crystal & space group & case & theory & remark & result \\
\hline
interface between Cu(111) and rock salt-type VN(110) & - & - & ML-r2SCAN+rVV10 & this method failed a lab check & ideal work of separation 2.84 J/m2 \\
Zr$_{4}$HfN$_{4}$ & I4/m, no. 87 & (1 1 0) slab & ML-r2SCAN meta-GGA & - & work function Φ 2.74 eV \\